Estimated by a model fitted to DFT

- tetragonal ZrO2, diffusing In interstitials, q = +3: ML-r2SCAN migration barrier 2.11 eV
- wurtzite GaN (space group P63mc), H at an interstitial site as a nearest neighbour of Sr occupying one Ga site: estimated HSE06 (remark: shallow levels aren't counted) transition level above valence band (+1/0) 0.21 eV
- Hf0.5Zr0.5O2 in hafnia's polar orthorhombic form, with Hf and Zr in alternate (001) planes, complex of K substituting for Zr and a S atom occupying an O site: estimated HSE06 (remark: shallow levels aren't counted) thermodynamic +3/+1 level above the valence band 1.75 eV
- bixbyite In2O3, In-site Sb with an adjacent In vacancy, q = -3: ML-predicted r2SCAN kinetic barrier to long-range diffusion 2.44 eV